Rough figures, taken from calculations and perturbed at random

monoclinic HfO2, 1NN complex of the N_O substitutional defect with one Sr atom in place of a host Hf atom
functional: approximate HSE06
remark: N_O–Sr_Hf(0) has rearranged away from the named sites; the host may rearrange around N_O–Sr_Hf(0); the host may rearrange around Sr_Hf(0)
binding energy in the neutral charge state: 2.84 eV

4H-SiC, complex of As on the Si sublattice and the Mg-on-Si substitution at nearest-neighbour separation
functional: approximate HSE06
energy gain upon As_Si(+1) + Mg_Si(0) → As_Si–Mg_Si(+1): 0.41 eV